# ML estimates (not calculations)

RuPd2NaBa3S9 (#167) was studied in ML-r2SCAN, where its orientation-averaged linear expansion coefficient α(300 K) equals 15.1 10⁻⁶/K.